Estimates, from a fitted model

Columns: ML-estimated static relative permittivity; ML-estimated thermal expansion coefficient α [ppm/K]; ML-estimated formation enthalpy per atom [eV/atom]; ML-estimated Debye characteristic temperature [K]
MgHfN2 37 8 -1.69 570
CaTa2Fe2O9 29 7.1 -2.71 465
LiCa0.04Mg0.96VO4 9 12 -2.69 593
Ba2NbInEu0.0014La0.0346O6.05 31 8 -2.96 449
YbMoO3 20 9 -2.78 441
Hf2N2O0.97S0.03 21 6.2 -2.45 417
Mo3AlBrO8 (P3m1, #156) 9 9 -2.16 361
PbZr0.69Ti0.31O3 (P4mm, #99) 180 6.0 -2.63 318
EuTiPO6 (Pnma, #62) 17 6.6 -3.19 489
BaCaSi 28 15 -0.50 245
Cr0.56Re0.44O2 20 5.5 -1.99 592
In0.97Co0.03N 14 4.5 -0.10 386
K3Gd4Y3Se8O22 10 15 -2.34 291
TaSiBiO6 56 5.0 -2.58 397
YbH3 14 20 -0.51 347
Fe2Ga4Ge5O18 8 4.2 -1.98 413
Cu0.81Ni0.19SeO3 10 15 -0.94 342
GaAg4AsO6 10 11 -0.98 246
LuMnNbO6 (Pbcn, #60) 22 6.7 -2.89 457
TiNb3Ga3O14 26 6.3 -2.70 542
MgNb2S6 27 14 -1.17 292
Ca4ErCr3O10 15 11 -3.01 511
BeP2 9 5.7 -0.44 675
CsZn4P3O12 6.9 13 -2.37 336
Ba3(SbO4)2 16 13 -2.52 309
CuHg2WO6 17 9 -1.25 243
F3Sr 10 21 -3.23 319
RbCe3FeS6 15 15 -2.00 248
SrNa2Ta2O7 38 12 -2.97 448
Ce2BeS2I4 10 18 -1.75 161
NdGaSn2O7 16 7.2 -2.47 479
Ca3MnTa4Te2O18 23 8 -2.72 367